Surrogate-model predictions

Crystal & Space group & Case & Functional & Remark & Result \\
\hline
rutile GeO2 & P42/mnm & As on Ge's site next to interstitial vanadium (V, which isn't a vacancy) & surrogate HSE & shallow levels aren't counted & (+3/+2) charge transition level above the VBM 1.99 eV \\
InGaZnO4 & P2/m & O interstitial and Re at a site normally held by Zn side by side, an ordered alloy & ML-HSE06 & shallow levels aren't counted & transition level above valence band (+1/0) 2.57 eV \\